Approximate values: calculated results with some random noise added.

Turning to interstitial chromium (Cr_{i}) diffusion in wurtzite BeO (3+ charge state, unpaired electrons: 3), the approximate r2SCAN 2D migration barrier in the (0 0 1) plane amounts to about 1.88 eV.
Approximate r2SCAN+rVV10 with HSE06 band edges valence band offset ΔE_v (positive if lower in ZrSeS) for ZrSeS on MoTeSe (remark: this method failed a lab check: barrier for holes): about 0.63 eV.
Approximate r2SCAN upper-bound estimate of the three-dimensional migration energy barrier for interstitial bromine (Br_{i}) diffusion in orthorhombic YF3 (1- charge state): 0.75 eV.
The predicted transition level ε(-/2-) measured from the VBM for a fluorine–hafnium defect pair (F_{O}–Hf_{Y}) in cubic Y2O3 (#206), using approximate HSE06, is 5.41 eV.
The approximate HSE06 + spin-orbit coupling number for the impurity segregation energy from the bulk of the P-doped a-Ti0.33(Si,Ge)0.67/Si0.5Ge0.5 contact (sample 4, dopant on Ge site 5 of the film, next to 3 Ti, 2 Ge and 1 Si) is about -1.2 eV.
Based on approximate r2SCAN (Ansatz, unrelaxed, k points: 4), the change in electron barrier height (ΔΦ_B,n) for B_Si at the a-Ti0.50Si0.50/Si contact (plane 3, site 2, 4 Si neighbours, sample 26) is estimated at about 0.1 eV.
Turning to Sn on Ga's site next to interstitial H in zinc-blende GaAs (F-43m), the approximate HSE06 binding energy E_b (neutral pair from neutral constituents, positive if bound) amounts to 1.66 eV.
Estimated binding energy of the solute-vacancy pair (positive when bound) for vacancy-assisted diffusion of substitutional manganese on niobium sites in bcc Nb (approximate r2SCAN): about 0.2 eV.
